# Properties predicted by machine learning for real and hypothetical materials (not simulated directly)

When Y in Cu at 650 K is calculated with ML-DFT-r2SCAN, the ΔG_seg (bulk → GB) is -1.43 eV. When Hf₅Zr₄Bi₂Ru [P3m1, No. 156] is calculated with ML-DFT-r2SCAN, the Drude plasma energy ħΩ_p is 2.53 eV. We ran ML-DFT-HSE06 on the (100) surface of ThNiGe [F-43m] (from the bulk band edges) and found that its ionization potential (IP) is 4.05 eV. When Ti₄B₂N [Ima2, No. 46] is calculated with ML-DFT-r2SCAN, the bulk modulus B is 207 GPa. When Sc₄CoTaMo₄C₁₀ [P2/m, No. 10] is calculated with ML-DFT-r2SCAN, the bulk modulus B is 257 GPa. We ran ML-r2SCAN+rVV10 on monolayer ZrNCl on Co(0001) and found that its energy per unit area to separate the interface into unrelaxed slabs is 0.34 J/m2. When C10H16Br2N2O2S [P-1] is calculated with ML-r2SCAN+rVV10, the formation energy per atom is -0.21 eV per atom. When the O_P defect in AgP₁₅ [P1̄, No. 2] is calculated with an ML model of the study of a defect (r2SCAN+rVV10, against HSE06's band edges) (remark: further charges may be stable), the defect formation enthalpy at mid-gap E_F under the growth conditions most favourable to the defect is 1.60 eV. When the (022̄1) BaMgO₂ surface [R3̄c, No. 167] is calculated with ML-DFT-r2SCAN, the γ_surf is 0.64 J/m2. When the AlPSb (93.75% Sb)/InAsP (43.75% P) heterojunction on GaSb(001) is calculated with ML-HSE06 with spin–orbit coupling (remark: this method failed a lab check), the VBM of AlP₀.₀₆₂₅Sb₀.₉₃₇₅ relative to InAs₀.₅₆₂₅P₀.₄₃₇₅ is 0.25 eV. We ran ML-r2SCAN+rVV10 on C₂₂H₃₀N₄O₆ [P1̄, No. 2] and found that its estimated energy band gap is 2.90 eV. We ran ML-DFT-r2SCAN on LiAlB₂O₅ [C2/c, No. 15] (remark: without LO-TO splitting) and found that its top zone-centre optical mode is 1507 1/cm. When Sc₄AlLa₅ [P4/mmm, No. 123] is calculated with ML-DFT-r2SCAN, the shear modulus of elasticity is 23.9 GPa. We ran ML-DFT-r2SCAN on the (101̄) Fe₉Mo₂W₄O₂₇ surface [Cm, No. 8] (from the bulk band edges) and found that its ionization potential (IP) is 5.22 eV. We ran ML-DFT-r2SCAN on a dilute Ru solute in titanium (Ti) [P6₃/mmc, No. 194] and found that its heat of solution ΔH_sol from the pure element is -0.23 eV. We ran ML-DFT-r2SCAN on the (1-10) surface of Na3BiSe4 [P1] and found that its ionization potential (IP) is 4.98 eV. When the (010) surface of PtSn2 [Pnnm] is calculated with ML-DFT-r2SCAN, the work function φ is 4.37 eV. We ran ML-r2SCAN+rVV10 with HSE06 band edges on ThO₂ (110) on a CsICl₂ (011̄2) substrate, fit 2 and found that its VBM of ThO₂ relative to CsICl₂ is 0.62 eV. When C₃₀H₃₈S₁₂ [P1̄, No. 2] is calculated with ML-r2SCAN+rVV10, the mean κ_lat at 300 K with no phonon–isotope scattering (r2SCAN phonon BTE) is 1.41 W m⁻¹ K⁻¹. When bilayer AgBiP2S6 is calculated with ML-r2SCAN+rVV10 (remark: this method failed a lab check), the work of separation W_sep is 0.267 J/m2. We ran ML-DD-RSH-CAM on the Hᵢ defect in copper scandium oxide (CuScO₂) [P6₃/mmc, No. 194] (remark: further charges may be stable) and found that its (0/+1) level relative to the valence band maximum is 1.83 eV. When FrYCu₃AuI₈Br [C2/m, No. 12] is calculated with ML-r2SCAN+rVV10, the hole mass is 2.05 m_e. We ran ML-r2SCAN+rVV10 on Y₇TlCu₂Te₄Se [I4/m, No. 87] and found that its Drude plasma energy ħΩ_p is 2.07 eV. We ran ML-DFT-r2SCAN on amorphous Ga71Zn29 oxide (remark: a learned potential made the glass) and found that its static k value is 11.6. When the (010) surface of Lu4Sc11O21 [P-1] is calculated with ML-DFT-PBEsol, the work function φ is 2.56 eV. When Cs₂Ca₂NpSe₄ [C2/m, No. 12] is calculated with ML-r2SCAN+rVV10, the electron effective mass is 1.31 m_e. When the (111̄) GeNbOBr₅ surface [Cm, No. 8] is calculated with ML-r2SCAN+rVV10, the γ_surf is 0.16 J/m2. We ran ML-DFT-r2SCAN on Sc₄GaSiO [Cmcm, No. 63] and found that its shear modulus of elasticity is 56 GPa. When the (101̄7) InAsSe₂ surface [R3m, No. 160] is calculated with ML-r2SCAN+rVV10, the γ_surf is 0.31 J/m2. When a-Hf₃₀.₈Si₆.₈O₃₆.₈N₂₅.₆ is calculated with ML-r2SCAN+rVV10 (remark: a learned potential made the glass), the mass density is 8.85 g cm⁻³. When C₈H₅NO₃ [P2₁/c, No. 14] is calculated with ML-r2SCAN, quasi-harmonic to first order, the r2SCAN-calculated average linear thermal expansivity at T = 300 K is 20.1 10⁻⁶/K. When P-6m2 GaSe(0001) on P-4m2 CdZnTe2(100) [zincblende (110)] is calculated with ML-r2SCAN+rVV10 with HSE06 band edges, the VBM of GaSe relative to CdZnTe₂ is -0.17 eV.